Machine-learning estimates, not calculations

* hafnium(0001)/B-ended aluminium diboride-structured titanium diboride (0001) interface: ML-r2SCAN+rVV10 (remark: this method has passed no lab check, and failed one on pairs that react) separation work 7.9 J/m^2
* P63/mmc Os(10-11) on P63/mmc WB2(0001): ML-r2SCAN+rVV10 ideal work of separation (W_sep) 7.1 J/m^2
* film of trigonal Ni2In3(01-11) on bcc molybdenum(110): ML-r2SCAN+rVV10 ideal work of separation (W_sep) 3.2 J/m^2
* P4/nmm InBi(001) on Fm-3m Mg2Si(110): ML-r2SCAN+rVV10 (remark: this method failed a lab check: work of separation) ideal work of separation (W_sep) 0.6 J/m^2
* film of monoclinic Pt5Se4(001) on zinc-blende beryllium telluride (110): ML-r2SCAN+rVV10 (remark: this method failed a lab check: work of separation) ideal work of separation (W_sep) 0.5 J/m^2
* Ru(0001) on Li2SiO3(100) (lithium metasilicate structure): ML-r2SCAN+rVV10 (remark: this method failed a lab check: a work of adhesion's change between two substrates) separation work 0.7 J/m^2
* film of orthorhombic Sr3As4(110) on orthorhombic AgCu2PS4(010): ML-r2SCAN+rVV10 ideal work of separation (W_sep) 0.7 J/m^2
* film of cubic Laves phase ZrW2(111) on hexagonal molybdenum ditelluride (0001): ML-r2SCAN+rVV10 (remark: this method failed a lab check: work of separation) ideal work of separation (W_sep) 1.7 J/m^2
* film of tetragonal niobium arsenide (001) on fcc cobalt(111): ML-r2SCAN+rVV10 ideal work of separation (W_sep) 4.3 J/m^2
* film of tetragonal tin(100) on orthorhombic platinum silicide (100): ML-r2SCAN+rVV10 ideal work of separation (W_sep) 1.9 J/m^2
* film of orthorhombic nickel germanide (001) on γ-AgI(100): ML-r2SCAN+rVV10 (remark: this method failed a lab check: work of separation) ideal work of separation (W_sep) 0.6 J/m^2
* film of tetragonal PaAs2(001) on C15 YRh2(100): ML-r2SCAN+rVV10 ideal work of separation (W_sep) 2.7 J/m^2
* film of cubic PtSn2(111) on trigonal zirconium ditelluride (0001): ML-r2SCAN+rVV10 ideal work of separation (W_sep) 0.5 J/m^2
* magnesium(0001)/Sr-ended orthorhombic perovskite-structured strontium stannate (010) interface: ML-r2SCAN+rVV10 (remark: this method failed a lab check: a work of adhesion's change between two substrates) separation work 0.8 J/m^2
* Pnma Nb2C(100) on Cmcm SnSe(010): ML-r2SCAN+rVV10 (remark: this method failed a lab check: work of separation) ideal work of separation (W_sep) 2.2 J/m^2
* Im-3m Ir3Ge7(110) on F-43m TmNiSb(110): ML-r2SCAN+rVV10 (remark: this method failed a lab check: work of separation) ideal work of separation (W_sep) 2.4 J/m^2
* film of cubic YMg(100) on orthorhombic Y4C5(010): ML-r2SCAN+rVV10 ideal work of separation (W_sep) 3 J/m^2
* cerium(001)/zirconia(110) (polar orthorhombic hafnia type) interface: ML-r2SCAN+rVV10 (remark: this method failed a lab check: a work of adhesion's change between two substrates) separation work 1.9 J/m^2
* Im-3m V(110) on P63/mmc BN(0001): ML-r2SCAN+rVV10 (remark: this method failed a lab check: work of separation) ideal work of separation (W_sep) 0.7 J/m^2
* film of orthorhombic tantalum(V) nitride (001) on orthorhombic dicalcium stannide (100): ML-r2SCAN+rVV10 ideal work of separation (W_sep) 1.8 J/m^2
* film of cubic indium phosphide (100) on cubic rubidium telluride (110): ML-r2SCAN+rVV10 ideal work of separation (W_sep) 0.7 J/m^2
* film of hexagonal zinc(0001) on titanium disilicide (001) [Fddd]: ML-r2SCAN+rVV10 ideal work of separation (W_sep) 1.9 J/m^2
* Fm-3m TbAs(100) on F-43m AlAs(100): ML-r2SCAN+rVV10 (remark: this method failed a lab check: work of separation) ideal work of separation (W_sep) 1.2 J/m^2
* R-3 Mo3Te4(10-11) on Pna21 ZnSiN2(010): ML-r2SCAN+rVV10 (remark: this method failed a lab check: work of separation) ideal work of separation (W_sep) 1 J/m^2
* film of cubic SrHg(100) on orthorhombic Y3Ge5(001): ML-r2SCAN+rVV10 ideal work of separation (W_sep) 1.6 J/m^2
* hafnium(0001)/titanium disilicide (001) (C54 type) interface: ML-r2SCAN+rVV10 (remark: this method has passed no lab check, and failed one on pairs that react) separation work 3.9 J/m^2
* film of tetragonal zirconium dihydride (112) on indium monoselenide (0001) [P-6m2]: ML-r2SCAN+rVV10 (remark: this method failed a lab check: work of separation) ideal work of separation (W_sep) 1 J/m^2
* film of AlB2-type yttrium disilicide (10-10) on tetragonal tellurium dioxide (100): ML-r2SCAN+rVV10 (remark: this method failed a lab check: work of separation) ideal work of separation (W_sep) 0.6 J/m^2
* film of cubic Mo3Ge(110) on orthorhombic dimolybdenum carbide (010): ML-r2SCAN+rVV10 ideal work of separation (W_sep) 5.3 J/m^2
* scandium(0001)/tantalum nitride (001) (rock salt type) interface: ML-r2SCAN+rVV10 (remark: this method has passed no lab check, and failed one on pairs that react) separation work 3.2 J/m^2
* film of tetragonal barium tungstate (001) on cubic iridium triphosphide (100): ML-r2SCAN+rVV10 ideal work of separation (W_sep) 0.5 J/m^2
* film of monoclinic lanthanum niobate (110) on monoclinic arsenic telluride (100): ML-r2SCAN+rVV10 ideal work of separation (W_sep) 0.3 J/m^2